Approximate values: calculated results with some random noise added.

For a defect pair of an Y-on-Al substitution and an Y-on-Al substitution (Y_{Al}–Y_{Al}) in wurtzite AlN, approximate HSE06 gives the binding energy Eb (energy released on pairing) for EF at the CBM as about 0.34 eV.
The table lists the approximate r2SCAN+rVV10 with HSE06 band edges conduction band step from the bottom layer to the top layer for the GeH/MoTeS vdW heterojunction (remark: unreliable, as it has next to no gap) as 1.5 eV.
What does approximate HSE06 give for the binding energy Eb (energy released on pairing) for (As_{Si}-P_{C})²⁺ from As_{Si}⁺ + P_{C}⁺ of As on Si's site next to P on C's site in 4H-SiC (P63mc) (remark: As_Si–P_C(+2) can rearrange into a lower defect)? -0.54 eV.
[approximate HSE06] The ε(2-/-) − Ev for a defect pair of a Mg-on-B substitution and a Be-on-B substitution (Mg_{B}–Be_{B}) in h-BN (P63/mmc, #194) (remark: Be_B–Mg_B(-1) has rearranged away from the named sites; Be_B–Mg_B(-2) has rearranged away from the named sites) is about 2.81 eV.
As for F migration by the vacancy mechanism in Ga2O3 (C2/m, β-phase, on O's site, paired with a vacancy of O, charge +1), the migration energy (Em) parallel to [0 1 0] with approximate r2SCAN comes out at about 3.0 eV.
Our approximate r2SCAN with HSE06 band edges estimate of the Schottky barrier height for holes for Ti2Ga on ZnO(0001) (remark: this method failed its lab check) is 3.4 eV.
Applied to S-vacancy-assisted migration of S-site Cl in bulk 2H-WS2 (singly positive) (remark: At the highest saddle the closed shell isn't the lowest electronic state), approximate r2SCAN gives the max. ETS over solute jumps as about 2.9 eV.
For P3121 GeO2(10-10) on Fd-3m Si(110), we find the approximate r2SCAN+rVV10 with HSE06 band edges valence band step from the substrate to the film to be -4.08 eV.
When an orthorhombic GdAlO3 (110)/α-B6O (10-11) stack (remark: 4f levels left out) is treated with approximate r2SCAN+rVV10 with HSE06 band edges, the conduction band step from the substrate to the film is 1.83 eV.
The approximate r2SCAN prediction for the segregation energy at the most favorable site of Pd with Ir in solid solution (400 K) is -0.66 eV.
Here the binding energy Eb (energy released on pairing) for neutral pair from neutral constituents for La on Hf's site next to Mg on Hf's site in HfO2 (Pca21) (remark: the host may rearrange around Mg_Hf(0)) is given by approximate HSE06 as 1.44 eV.
The predicted binding energy Eb (energy released on pairing) for (F_{O}-Mo_{In})⁴⁺ from F_{O}⁺ + Mo_{In}³⁺ for a defect pair of a Mo-on-In substitution and a F-on-O substitution (Mo_{In}–F_{O}) in bixbyite In2O3 (Ia-3, #206), using approximate PBE0, is -1.04 eV.
[approximate r2SCAN (VASP, relaxed)] The energy change on segregation from the bulk for P for Si in plane 1 (site 1, with 2 Ge and 2 Si as neighbours) at a contact of amorphous Ti0.33(Si,Ge)0.67 on Si0.5Ge0.5, sample 2 is about -0.9 eV.
[approximate HSE06+SOC] The conduction band step from the first layer to the second layer for In0.5Ga0.5P0.375Sb0.625/In0.9375Al0.0625P0.75Sb0.25 on GaAs0.1875Sb0.8125(001) is 0.0 eV.
With approximate r2SCAN, the formation energy of a vacancy for Rh-vacancy-assisted migration of Rh-site Zr in fcc Rh is about 2.19 eV.
The ε(+/2+) − Ev that approximate r2SCAN assigns to a defect pair of an O self-interstitial and a Ta-on-Zr substitution (O_{i}–Ta_{Zr}) in monoclinic ZrO2 (remark: Ta_Zr–O_i(+1) is lower with its parts further apart) is about 0.33 eV.
The approximate r2SCAN Em in the (0 0 1) plane for interstitial Ta diffusion in hexagonal La2O3 (doubly positive, unpaired electrons: 3) is about 2.16 eV.
